Estimated by a model fitted to DFT

Within surrogate HSE06, a nearest-neighbor pair of substitutional Sr on the Si sublattice and a Si atom occupying a C site in 4H-SiC in P63mc is found to have an energy released by the reaction Si_C(0) + Sr_Si(-1) → Si_C–Sr_Si(-1) of 0.53 eV.
Within ML-estimated HSE06, interstitial Cl beside In at an Y site in bixbyite Y2O3 is found to have an association energy for In_Y(-2) + Cl_i(-1) → In_Y–Cl_i(-3) of -0.04 eV.
Within ML-estimated r2SCAN, Se interstitial carrying total charge +2 in hafnon, HfSiO4 is found to have a migration energy of 1.19 eV.
C on the O sublattice immediately neighbouring P on the Sn sublattice in rutile SnO2 was studied in ML-predicted HSE06 (remark: shallow levels aren't counted), where its ε(+7/+5) referenced to the valence band edge equals 0.62 eV.
The Hf-on-Al substitution next to Zr substituting for Al in theta-Al2O3 was studied in ML-predicted HSE06, where its Fermi-level-dependent binding energy at the conduction band's bottom equals 0.99 eV.
Within estimated HSE06, a complex of chlorine substituting for nitrogen and an extra, interstitial potassium atom in wurtzite AlN (remark: shallow levels aren't counted) is found to have an energy of the +1/0 transition above the valence band top of 5.49 eV.
Within surrogate HSE06, a complex of one K atom in place of a host Ti atom and a single Al atom replacing Ti at nearest-neighbour separation in anatase (TiO2) is found to have a binding energy of the pair in charge state -1 of 0.91 eV.
A complex of Mg at a Ga site and interstitial K in zinc-blende GaAs was studied in surrogate HSE06, where its complex binding energy for total charge 0 equals 0.42 eV.
A nearest-neighbor pair of an extra, interstitial fluorine atom and an Al_Mg substitution in rock-salt MgO was studied in estimated HSE06 (remark: shallow levels aren't counted), where its ε(+1/0) referenced to the valence band edge equals 0.69 eV.
A Te atom occupying an O site beside Al substituting for Ce in ceria (CeO2) in Fm-3m was studied in ML-HSE06, where its fixed-charge binding energy for Al_Ce(+1) + Te_O(+4) → Al_Ce–Te_O(+5) equals 3.58 eV.
A nearest-neighbor pair of tin at a boron site and germanium in place of one boron atom in h-BN in P63/mmc was studied in ML-HSE06 (remark: shallow levels aren't counted), where its +2/+1 charge-state transition energy above the VBM equals 2.22 eV.
Cu on the Mo sublattice adjacent to substitutional Cu on the Mo site in bulk 2H-MoS2 was studied in ML-predicted HSE06, where its defect-pair binding energy for Cu_Mo(0) + Cu_Mo(0) → Cu_Mo–Cu_Mo(0) equals 1 eV.
The nearest-neighbour configuration of Sr substituting for Hf and Ag on the Hf sublattice in HfZrO4 in Pc (an ordered alloy) was studied in ML-HSE06, where its association energy for Ag_Hf(0) + Sr_Hf(0) → Ag_Hf–Sr_Hf(0) equals 1 eV.
The V_Se-C_i complex in zinc-blende ZnSe was studied in ML-estimated HSE06, where its complex binding energy for total charge +2 equals 1.14 eV.
Within ML-predicted r2SCAN, diffusing Pt interstitials in the 0 charge state in ZnTe in F-43m (zinc-blende) is found to have a migration barrier of 0.66 eV.
Substitutional Be on the Ga site with Sr occupying one Ga site as its nearest neighbour in wurtzite GaN was studied in ML-estimated HSE06, where its pair binding energy for a Fermi level at the valence band's top equals 1.4 eV.